Approximate values from a learned model for real and hypothetical materials:

Formula	Space group	Functional	Remark	top zone-centre optical mode [cm⁻¹]
BeNi2MoRh3	P4mm, #99	ML-DFT (r2SCAN)	without LO-TO splitting	458
Ba5Na6Tl4Si5Se20	I-42m, #121	ML-hybrid DFT (HSE06)	without LO-TO splitting	440
MgAl2Se4	I-4, #82	ML-r2SCAN+rVV10	without LO-TO splitting	384
KVOF3	Pbam	ML-r2SCAN+U	without LO-TO splitting	1024
MgGa2SiO6	Aem2, #39	ML-DFT (r2SCAN)	without LO-TO splitting	1037
LaMg2ZrO6	R3, #146	ML-DFT (r2SCAN)	without LO-TO splitting	646
ordered TaSe1.5S0.5	P-6m2, #187	ML-r2SCAN+rVV10	without LO-TO splitting	347
PtMnCr4S8	F-43m	ML-DFT (r2SCAN)	without LO-TO splitting	381
Ba3Ga3TaSi2O14	P1, #1	ML-hybrid DFT (HSE06)	without LO-TO splitting	1017
La3MoO7	P21/m, #11	ML-r2SCAN+U	without LO-TO splitting	760
Ba2Ta2O7	C2/m	ML-DFT (r2SCAN)	without LO-TO splitting	903
Cs3H2Br	P-3m1, #164	ML-r2SCAN+rVV10	without LO-TO splitting	678